1. rhombohedral C4Co3Hf6Ni2O10 (R-3): ML-r2SCANh estimated band-gap energy 0.44 eV
2. orthorhombic CuHfKSe3 (Pnma), P substituting for Se (P_Se): an ML model of the study of a defect (r2SCAN, against HSE06's band edges, with one trapped carrier's self-interaction removed) (remark: further charges may be stable) defect formation energy at mid-gap under the most favorable growth conditions 0.66 eV
3. Si0.71875Ge0.21875Sn0.0625/Al0.25Ga0.75As heterojunction on GaAs(001): ML-HSE06+SOC (remark: this method failed a lab check) Ec(Al0.25Ga0.75As) - Ec(Si0.71875Ge0.21875Sn0.0625) 0.48 eV
4. monoclinic HfO4Pb (P21/c): ML-PBE0 static εr 23.5
5. triclinic C8H6BrN3O (P-1), Se substituting for Br (Se_Br): ML-HSE (remark: further charges may be stable) (+1/0) donor level above the valence band 0.69 eV
6. amorphous Ge51Ag18Te25Se6: ML-r2SCAN+rVV10 (remark: a learned potential made the glass) dens. 6.09 g/cm³
7. tetragonal CuGa5Sc (P4/mmm): ML-r²SCAN bulk modulus B 87 GPa
8. In0.125Al0.875As/In0.6875Al0.3125As0.875P0.125 on In0.75Ga0.25P(001): ML-HSE06+SOC (remark: this method failed a lab check) Ec(In0.6875Al0.3125As0.875P0.125) - Ec(In0.125Al0.875As) -0.38 eV